Output of a DFT surrogate for possibly hypothetical materials

compound & space group & case & functional & remark & result \\
\hline
(021)-oriented F6 Ta4 Y1 surface & Cmcm, orthorhombic & - & an ML model of the study of adsorption in HSE06+D4 (starting from r2SCAN's structures) & - & ΔE_ads(H2O) at the HSE06-D4 level -0.98 eV \\
junction between β-Al1.25In0.5Ga0.25O3 and β-Al1.5In0.25Ga0.25O3, (010) orientation, at the in-plane lattice constant of β-Al0.5In0.5GaO3 & - & - & an ML model of a dielectric-dependent hybrid with spin–orbit coupling & this method failed a lab check & valence band lineup (first layer measured from the second layer) 0.03 eV \\
YAs/SiGe (110) & - & - & ML-r2SCAN with HSE06 band edges & this method failed a lab check & Schottky barrier Φn 0.67 eV \\
F7 Mn1 Na3 & P4/mbm, tetragonal & - & ML-r2SCAN+U & without LO-TO splitting & top zone-centre optical mode 665 cm^-1 \\
(001)-oriented B2 Co1 Fe2 surface & I41md, tetragonal & - & ML-r2SCAN & - & work function φ 4.64 eV \\
non-crystalline gallium-germanium-silicon-arsenic (13 at.% Ga, 44 at.% Ge, 36 at.% Si and 7 at.% As) & - & - & ML-r2SCAN with HSE06's shift & a learned potential made the glass; this method failed a lab check & estimated Eg (Tauc) 0.92 eV \\
(100)-oriented Cr1 Nd1 O1 S1 Se1 surface & C2/m, monoclinic & from the bulk band edges & ML-HSE06 & 4f levels left out & ionisation energy 5.56 eV \\
monolayer PbI2/Mo (111) & - & - & ML-r2SCAN+rVV10 with HSE06 band edges & this method failed a lab check & Schottky barrier Φn -0.32 eV \\
non-crystalline Ge23.3Al12O64.7 & - & - & ML-r2SCAN+rVV10 & a learned potential made the glass & mass density (ρ) 3.71 g/cm³ \\
MgAu/ZnO (0001) & - & - & ML-r2SCAN with HSE06 band edges & this method failed a lab check & Schottky barrier Φn -0.36 eV \\
(111)-oriented Nd1 Pd3 S4 surface & Pm-3n, cubic & - & ML-r2SCAN & - & surface energy per unit area 0.89 J/m^2 \\
(102)-oriented Hg1 Sr3 Te4 surface & I-42m, tetragonal & - & ML-RPBE & - & DFT-RPBE CO adsorption energy -0.24 eV \\
Cs2RbGa3Si3O12 & P21 & - & ML-HSE06 & - & ΔHf -2.42 eV per atom \\
fcc rhodium metal & - & dilute Cr solute & ML-r2SCAN & - & enthalpy of solution from the pure element -0.57 eV \\
Ge0.875Sn0.125/Si0.09375Ge0.90625 on Si0.75Ge0.25(001) & - & - & ML-HSE06 with spin–orbit coupling & this method failed a lab check & valence band lineup (first layer measured from the second layer) 0.36 eV \\
C2 Cu1 Ga1 O6 & Cc, monoclinic & - & ML-r2SCAN+U & - & ΔHf -1.46 eV per atom \\